Machine-learning estimates, not calculations

| Formula | Theory | Remark | Work of separation [J/m²] |
|---|---|---|---|
| lithium(100)/LiPd(10$\bar{1}$1) interface | ML-r2SCAN+rVV10 | - | 1.46 |
| FeNi(001)/BaNbO$_{3}$(110) interface | ML-r2SCAN+rVV10 | - | 2.03 |
| copper gallium sulfide (110)/zinc telluride (110) interface | ML-r2SCAN+rVV10 | - | 0.22 |
| HfW$_{2}$(110)/indium antimonide (110) interface | ML-r2SCAN+rVV10 | this method failed a lab check: work of separation | 2.8 |
| C2/c YNbO4(22-1) on Pmn21 Cu2CdGeS4(010) | ML-r2SCAN+rVV10 | - | 0.66 |
| La$_{10}$Si$_{8}$O$_{3}$(10$\bar{1}$0)/Ca$_{5}$P$_{3}$O$_{12}$F(10$\bar{1}$1) interface | ML-r2SCAN+rVV10 | this method failed a lab check: work of separation | 0.95 |
| YbHg(110)/chromium(100) interface | ML-r2SCAN+rVV10 | - | 1.92 |
| CoGa(110)/BaNb$_{4}$O$_{6}$(001) interface | ML-r2SCAN+rVV10 | - | 1.68 |
| Ir$_{3}$Si(101)/MgPdF$_{6}$(11$\bar{2}$0) interface | ML-r2SCAN+rVV10 | this method failed a lab check: work of separation | 2.49 |
| C2/m TaSb2(10-1) on Fd-3m YRh2(100) | ML-r2SCAN+rVV10 | - | 2.53 |
| Co$_{2}$MnSi(111)/LaPb$_{3}$(111) interface | ML-r2SCAN+rVV10 | - | 2.49 |
| titanium disilicide (001) (Fddd)/zinc metagermanate (0001) interface | ML-r2SCAN+rVV10 | this method failed a lab check: work of separation | 1.49 |
| tungsten carbide (11$\bar{2}$0)/copper(111) interface | ML-r2SCAN+rVV10 | - | 3.54 |
| vanadium aluminum carbide (0001)/titanium diboride (10$\bar{1}$1) interface | ML-r2SCAN+rVV10 | - | 4.91 |
| tantalum nitride (10$\bar{1}$0) (P$\bar{6}$m2)/dimolybdenum nitride (101) interface | ML-r2SCAN+rVV10 | - | 3.21 |
| indium antimonide (110)/LiC(101) interface | ML-r2SCAN+rVV10 | - | 0.26 |
| YZn(111)/gallium arsenate (0001) interface | ML-r2SCAN+rVV10 | this method failed a lab check: work of separation | 3.84 |
| nickel(111)–ditantalum boride (101) (CuAl2 structure) interface | ML-r2SCAN+rVV10 | this method has passed no lab check, and failed one on pairs that react | 4.61 |
| dititanium oxide (0001)/ZrNi$_{3}$(0001) interface | ML-r2SCAN+rVV10 | - | 4.65 |
| Pm-3m ScRh3(110) on F-43m BN(110) | ML-r2SCAN+rVV10 | this method failed a lab check: work of separation | 1.99 |
| Fm-3m CoSi2(111) on P6/mmm ZrB2(10-11) | ML-r2SCAN+rVV10 | - | 3.03 |
| BaAg$_{2}$(011)/nickel nitride (10$\bar{1}$1) interface | ML-r2SCAN+rVV10 | - | 2.24 |
| platinum(001)–Sr-terminated strontium zirconate (010) (orthorhombic perovskite structure) interface | ML-r2SCAN+rVV10 | this method failed a lab check: a work of adhesion's change between two substrates | 1.52 |
| hexagonal cobalt(0001)/nickel(110) interface | ML-r2SCAN+rVV10 | - | 3.87 |